Estimated by a model fitted to DFT

[ML-r²SCAN+rVV10] PdGa(111) (P2₁3) on Ge(111) (Fd3̄m) (remark: this method failed a lab check: work of separation): ideal work of separation (W_sep) = 2.57 J m-2
[ML-r²SCAN+rVV10] Sb₂Te(0001) (P3̄m1) on TiTc(100) (Pm3̄m): ideal work of separation (W_sep) = 3.03 J m-2
[ML-r²SCAN+rVV10] I41/amd LuPO4(100) on I41/amd HfSiO4(100): ideal work of separation (W_sep) = 2.36 J m-2
[ML-r²SCAN+rVV10] Ca₂Sn(001) (Pnma) on BeSe(100) (F4̄3m): ideal work of separation (W_sep) = 1.28 J m-2
[ML-r²SCAN+rVV10] Fm-3m HfC(100) on P63/mmc Ti(0001): ideal work of separation (W_sep) = 3.46 J m-2
[ML-r²SCAN+rVV10] Fm-3m Ni(110) on I4/mmm Ba4Sb2O(001) (remark: this method failed a lab check: work of separation): ideal work of separation (W_sep) = 1.77 J m-2
[ML-r²SCAN+rVV10] NbRu(101) (P4/mmm) on LaZn(111) (Pm3̄m): ideal work of separation (W_sep) = 2.94 J m-2
[ML-r²SCAN+rVV10] Ti₂GaN(0001) (P6₃/mmc) on BaSe(100) (Fm3̄m) (remark: this method failed a lab check: work of separation): ideal work of separation (W_sep) = 1.41 J m-2
[ML-r²SCAN+rVV10] Nb₂C(100) (Pnma) on RbNdS₂(101̄1) (R3̄m) (remark: this method failed a lab check: work of separation): ideal work of separation (W_sep) = 1.21 J m-2
[ML-r²SCAN+rVV10] YSF(0001) (P6₃/mmc) on CuGaSe₂(110) (I4̄2d): ideal work of separation (W_sep) = 0.32 J m-2
[ML-r²SCAN+rVV10] TeO₂(100) (P4₁2₁2) on K₂PtS₂(001) (Immm): ideal work of separation (W_sep) = 0.51 J m-2
[ML-r²SCAN+rVV10] Au(100) (Fm3̄m) on Cr(100) (Im3̄m): ideal work of separation (W_sep) = 4.24 J m-2